Surrogate-model predictions

- YH2(110)/In(101): estimated r2SCAN+rVV10 interface separation energy 1.52 J/m^2
- Nb3Ge(100)/Ca4P2O(001): estimated r2SCAN+rVV10 (remark: this method failed a lab check: work of separation) interface separation energy 1.75 J/m^2
- I4/mmm NbGa3(112) on Pnna SnWO4(010): estimated r2SCAN+rVV10 (remark: this method failed a lab check: work of separation) interface separation energy 1.05 J/m^2
- Ti2GaN(0001)/NbRu(110): estimated r2SCAN+rVV10 interface separation energy 5.2 J/m^2
- ScCl3(0001)/InN(11-20): estimated r2SCAN+rVV10 interface separation energy 0.27 J/m^2
- AgCoO2(0001)/CuGaSe2(103): estimated r2SCAN+rVV10 interface separation energy 1.44 J/m^2
- BaCu2Se2(100)/PbS(100): estimated r2SCAN+rVV10 interface separation energy 0.89 J/m^2
- TbMg(110)/Nb2C(100): estimated r2SCAN+rVV10 interface separation energy 2.86 J/m^2
- DyH2(111)/Zr(10-11): estimated r2SCAN+rVV10 interface separation energy 2.14 J/m^2
- YCu5(0001)/TmTl(111): estimated r2SCAN+rVV10 interface separation energy 2.64 J/m^2
- P63/mmc PtSb(10-11) on Cmcm ZrSi(111): estimated r2SCAN+rVV10 interface separation energy 2.51 J/m^2
- NiAl(111)/MgAl2Se4(0001): estimated r2SCAN+rVV10 (remark: this method failed a lab check: work of separation) interface separation energy 1.17 J/m^2
- Ba2PbO4(001)/RbH(100): estimated r2SCAN+rVV10 interface separation energy 0.74 J/m^2
- NdHg(111)/AlN(0001)A: estimated r2SCAN+rVV10 (remark: this method failed a lab check: work of separation) interface separation energy 2.95 J/m^2
- Cr2AlC(10-10)/Tc(10-10): estimated r2SCAN+rVV10 interface separation energy 3.11 J/m^2
- Ta2N(10-10)/B6O(01-12): estimated r2SCAN+rVV10 (remark: this method failed a lab check: work of separation) interface separation energy 4.37 J/m^2
- BaSiO3(001)/AlTaO4(001): estimated r2SCAN+rVV10 interface separation energy 1.3 J/m^2
- Fd-3m TiW(100) [bcc (100)] on Cmcm NbB(111): estimated r2SCAN+rVV10 interface separation energy 4.75 J/m^2
- Nb(111)/La3TaO7(110): estimated r2SCAN+rVV10 (remark: this method failed a lab check: work of separation) interface separation energy 1.92 J/m^2
- Pb(111) on LaPO4(001) (monazite structure): estimated r2SCAN+rVV10 (remark: this method failed a lab check: a work of adhesion's change between two substrates) work of interfacial separation per unit area 0.4 J/m^2
- WN(10-10)/Ir2P(111): estimated r2SCAN+rVV10 interface separation energy 2.1 J/m^2
- MgO(100)/ZnGeN2(010): estimated r2SCAN+rVV10 interface separation energy 0.86 J/m^2
- Ag2F(10-10)/YF3(010): estimated r2SCAN+rVV10 (remark: this method failed a lab check: work of separation) interface separation energy 0.61 J/m^2
- ZrGe(110)/GaSe(0001) [P63/mmc]: estimated r2SCAN+rVV10 (remark: this method failed a lab check: work of separation) interface separation energy 0.49 J/m^2
- LaRh2(110)/InTaO4(110): estimated r2SCAN+rVV10 (remark: this method failed a lab check: work of separation) interface separation energy 2.77 J/m^2
- IrSi(011)/BaMg2As2(10-11): estimated r2SCAN+rVV10 (remark: this method failed a lab check: work of separation) interface separation energy 1.51 J/m^2
- Au(110)/HoRh(110): estimated r2SCAN+rVV10 interface separation energy 2.98 J/m^2
- hexagonal Co(0001)/TbNiSb(110): estimated r2SCAN+rVV10 (remark: this method failed a lab check: work of separation) interface separation energy 2.79 J/m^2
- P63/mmc Ti2AlN(0001) on Pm-3m HoRh(110): estimated r2SCAN+rVV10 interface separation energy 3.67 J/m^2
- Ag2O3(010)/LiTa3O8(110): estimated r2SCAN+rVV10 interface separation energy 0.78 J/m^2
- Au(001) bonded to In2O3(0001) (corundum type): estimated r2SCAN+rVV10 (remark: this method failed a lab check: a work of adhesion's change between two substrates) work of interfacial separation per unit area 1.13 J/m^2
- Co2Si(001)/BaNiO3(10-10): estimated r2SCAN+rVV10 (remark: this method failed a lab check: work of separation) interface separation energy 0.9 J/m^2